Estimates, from a fitted model

# ML-estimated volume per atom [Å³]; ML-estimated heat conductivity [W/(m K)]; ML-estimated enthalpy of formation from the elements [eV/atom]; ML-estimated melting point [kelvin]; ML-estimated bulk modulus K [GPa]
P-3m1 Ag<sub>3</sub>LaV<sub>2</sub>O<sub>8</sub> | 14.09, 1.0, -2.0, 1274, 80
BaTi(AsO<sub>4</sub>)<sub>2</sub> | 14.55, 2.3, -2.3, 1426, 55
Cd<sub>2</sub>CO<sub>3</sub>F<sub>2</sub> | 12.10, 2.0, -1.8, 1162, 74
K<sub>2</sub>BaCoP<sub>2</sub>O<sub>8</sub> | 14.41, 2.0, -2.6, 1347, 54
Si2DyFe2 | 15.24, 14, -0.61, 1824, 130
InH<sub>6</sub>ISe<sub>4</sub> | 20.4, 1.1, -0.26, 531, 12
ZrAg<sub>2</sub>PbSe<sub>4</sub> | 24.4, 0.44, -0.72, 1191, 49
Cs1.5Rb1.5VS4 | 33.3, 0.78, -1.3, 1053, 17